SrCaLa2RuO6 (space group R-3c) by ML-r2SCAN shifted to the HSE06 gap => refractive index perpendicular to the c axis at 589 nm 2.25
ZnCo4O8 (space group R-3m) by ML-r2SCAN+U shifted to the HSE06 gap => refractive index perpendicular to the c axis at 589 nm 3.23
Rh<sub>3</sub>Ru<sub>3</sub>GaF<sub>21</sub> (space group P3m1, No. 156) by ML-r2SCAN shifted to the HSE06 gap => refractive index perpendicular to the c axis at 589 nm 2.16
ZnCaTl<sub>2</sub>Cl<sub>6</sub> (space group R-3, No. 148) by ML-r2SCAN+rVV10 shifted to the HSE06 gap => refractive index perpendicular to the c axis at 589 nm 1.96
CsKRb6Th2I4Cl12 (space group I41/a) by ML-r2SCAN+rVV10 shifted to the HSE06 gap => refractive index perpendicular to the c axis at 589 nm 1.73
InCs<sub>2</sub>I<sub>5</sub> (space group I4mm, No. 107) by ML-r2SCAN+rVV10 shifted to the HSE06 gap => refractive index perpendicular to the c axis at 589 nm 2.03
TlGaMo2O8 (space group P-3m1) by ML-r2SCAN shifted to the HSE06 gap => refractive index perpendicular to the c axis at 589 nm 1.98
LaAgSeS (space group R3m, No. 160) by ML-r2SCAN+rVV10 shifted to the HSE06 gap => refractive index perpendicular to the c axis at 589 nm 2.79
UCrLaO<sub>6</sub> (space group P-31c, No. 163) by ML-r2SCAN+U shifted to the HSE06 gap => refractive index perpendicular to the c axis at 589 nm 2.18
Nb<sub>2</sub>Mn<sub>4</sub>O<sub>9</sub> (space group P-3c1, No. 165) by ML-r2SCAN+U shifted to the HSE06 gap => refractive index perpendicular to the c axis at 589 nm 2.26
GeSeHBr (space group P6<sub>3</sub>mc, No. 186) by ML-r2SCAN+rVV10 shifted to the HSE06 gap => refractive index perpendicular to the c axis at 589 nm 2.78
Ba<sub>5</sub>H<sub>12</sub>Ir<sub>2</sub>Pb (space group P-3m1, No. 164) by ML-r2SCAN shifted to the HSE06 gap => refractive index perpendicular to the c axis at 589 nm 2.66
Sn<sub>2</sub>Sr<sub>3</sub>O<sub>7</sub> (space group I4/mmm, No. 139) by ML-r2SCAN shifted to the HSE06 gap => refractive index perpendicular to the c axis at 589 nm 1.89
PtNiO3 (space group R-3c) by ML-r2SCAN shifted to the HSE06 gap => refractive index perpendicular to the c axis at 589 nm 2.91
MnPtB<sub>2</sub>O<sub>6</sub> (space group R-3, No. 148) by ML-r2SCAN shifted to the HSE06 gap => refractive index perpendicular to the c axis at 589 nm 2.40
Zn<sub>4</sub>FrAs<sub>3</sub> (space group P4/mmm, No. 123) by ML-r2SCAN shifted to the HSE06 gap => refractive index perpendicular to the c axis at 589 nm 3.69
PtNaAgF<sub>6</sub> (space group P312, No. 149) by ML-r2SCAN shifted to the HSE06 gap => refractive index perpendicular to the c axis at 589 nm 1.75
AlTlSe<sub>2</sub> (space group I4/mcm, No. 140) by ML-r2SCAN+rVV10 shifted to the HSE06 gap => refractive index perpendicular to the c axis at 589 nm 3.09
Pt<sub>3</sub>Ag<sub>4</sub>O<sub>8</sub> (space group R32, No. 155) by ML-r2SCAN+U shifted to the HSE06 gap => refractive index perpendicular to the c axis at 589 nm 2.91
Cs<sub>2</sub>TeI<sub>2</sub>F<sub>4</sub> (space group I4/mmm, No. 139) by ML-r2SCAN+rVV10 shifted to the HSE06 gap => refractive index perpendicular to the c axis at 589 nm 1.91
Rb<sub>3</sub>GeF<sub>7</sub> (space group P4/mbm, No. 127) by ML-r2SCAN shifted to the HSE06 gap => refractive index perpendicular to the c axis at 589 nm 1.44
UAmSr<sub>2</sub>O<sub>6</sub> (space group I4/m, No. 87) by ML-r2SCAN+U shifted to the HSE06 gap => refractive index perpendicular to the c axis at 589 nm 2.20
SrCa2Os3F18 (space group R-3m) by ML-r2SCAN shifted to the HSE06 gap => refractive index perpendicular to the c axis at 589 nm 1.59
Sr<sub>2</sub>SO<sub>5</sub> (space group I4mm, No. 107) by ML-r2SCAN shifted to the HSE06 gap => refractive index perpendicular to the c axis at 589 nm 1.68
CsSbS<sub>2</sub>O<sub>8</sub> (space group R-3, No. 148) by ML-r2SCAN shifted to the HSE06 gap + SOC => refractive index perpendicular to the c axis at 589 nm 1.80
RaMnW<sub>2</sub>O<sub>8</sub> (space group P321, No. 150) by ML-r2SCAN+U shifted to the HSE06 gap => refractive index perpendicular to the c axis at 589 nm 2.04
GeW<sub>3</sub>V<sub>6</sub>O<sub>24</sub> (space group R3, No. 146) by ML-r2SCAN shifted to the HSE06 gap => refractive index perpendicular to the c axis at 589 nm 2.41
IrBaF<sub>6</sub> (space group R-3, No. 148) by ML-r2SCAN shifted to the HSE06 gap => refractive index perpendicular to the c axis at 589 nm 1.71
Al<sub>31</sub>AgO<sub>48</sub> (space group R3, No. 146) by ML-r2SCAN shifted to the HSE06 gap => refractive index perpendicular to the c axis at 589 nm 1.96
MgB<sub>2</sub>H<sub>8</sub> (space group P4<sub>2</sub>/m, No. 84) by ML-r2SCAN shifted to the HSE06 gap => refractive index perpendicular to the c axis at 589 nm 1.63
ScKO<sub>2</sub> (space group R-3m, No. 166) by ML-r2SCAN shifted to the HSE06 gap => refractive index perpendicular to the c axis at 589 nm 1.90
ScBi<sub>25</sub>O<sub>39</sub> (space group R3, No. 146) by ML-r2SCAN+U shifted to the HSE06 gap => refractive index perpendicular to the c axis at 589 nm 2.46